Estimated by a model fitted to DFT

Task: estimate the ML-predicted r²SCAN+rVV10 result for the SnSe2(0001)/RbBr(100) interface.
Answer: ideal work of separation (W_sep) 0.2 J/m²

Task: estimate the ML-predicted r²SCAN+rVV10 result for R-3 CaMgC2O6(10-11) on P42/mnm TiO2(101).
Answer: ideal work of separation (W_sep) 0.6 J/m²

Task: estimate the ML-predicted r²SCAN+rVV10 result for P6/mmm ThNi2(10-10) on Fm-3m Cs2PbCl6(110) (remark: this method failed a lab check: work of separation).
Answer: ideal work of separation (W_sep) 1.8 J/m²

Task: estimate the ML-predicted r²SCAN+rVV10 result for the CuSe2(010)/NbPd3(112) interface.
Answer: ideal work of separation (W_sep) 1.9 J/m²